# Properties predicted by machine learning

Calculations on amorphous Ga67Si33 oxynitride with 12% N with an ML model of a learned potential yield a ρ_mass of 3.59 g/cc.

With an ML model of a learned potential, we obtain for TeO2-Al2O3 glass (molar ratio 81:19) a ρ_mass of 4.20 g/cc.

Calculations on Se57Ge34Si9 glass with an ML model of a learned potential yield a ρ_mass of 4.23 g/cc.

With an ML model of a learned potential, we obtain for Ge43S40Si17 glass a ρ_mass of 3.09 g/cc.

Calculations on Se61As22Sb17 glass with an ML model of a learned potential yield a ρ_mass of 4.70 g/cc.

Calculations on melt-quenched amorphous SiAlScO$_{x}$N$_{y}$ (Si:Al:Sc = 80:13:7, O:N = 70:30) with an ML model of a learned potential yield a ρ_mass of 2.66 g/cc.

Calculations on amorphous As67Ta19Sr10Ti4 oxynitride with 23% N with an ML model of a learned potential yield a ρ_mass of 4.90 g/cc.

Calculations on amorphous Sc37Y34Al29 oxide with an ML model of a learned potential yield a ρ_mass of 4.13 g/cc.

With an ML model of a learned potential, we obtain for Te64Sb22Se14 glass a ρ_mass of 5.85 g/cc.

Calculations on Y0.54Si0.46O1.11N0.41 glass with an ML model of a learned potential yield a ρ_mass of 4.21 g/cc.

Calculations on S57Sb19As15Se9 glass with an ML model of a learned potential yield a ρ_mass of 3.63 g/cc.

With an ML model of a learned potential, we obtain for As61Te39 glass a ρ_mass of 5.20 g/cc.

With an ML model of a learned potential, we obtain for amorphous As25Sb6Si3Te66 a ρ_mass of 5.52 g/cc.

Calculations on Se62As31Ge7 glass with an ML model of a learned potential yield a ρ_mass of 4.15 g/cc.

With an ML model of a learned potential, we obtain for Te48Ge44Al8 glass a ρ_mass of 5.18 g/cc.

With an ML model of a learned potential, we obtain for Si0.95Mg0.05O1.35N0.4 glass a ρ_mass of 2.47 g/cc.

With an ML model of a learned potential, we obtain for SiO2-Al2O3-La2O3 glass (molar ratio 84.4:11.6:4) a ρ_mass of 2.57 g/cc.

Calculations on La2O3-Al2O3-SiO2 glass (molar ratio 47.2:41.5:11.3) with an ML model of a learned potential yield a ρ_mass of 4.78 g/cc.

With an ML model of a learned potential, we obtain for Si0.83La0.17O1.12N0.53 glass a ρ_mass of 3.35 g/cc.

Calculations on amorphous As60Al25Y15 oxide with an ML model of a learned potential yield a ρ_mass of 3.70 g/cc.

Calculations on amorphous Sb12Si7S81 with an ML model of a learned potential yield a ρ_mass of 2.52 g/cc.

With an ML model of a learned potential, we obtain for Te78Ge10Se8Sb4 glass a ρ_mass of 5.52 g/cc.

Calculations on Se58Si18Ga12S12 glass with an ML model of a learned potential yield a ρ_mass of 3.43 g/cc.

With an ML model of a learned potential, we obtain for Si0.54Sr0.3Y0.16O1.14N0.32 glass a ρ_mass of 3.68 g/cc.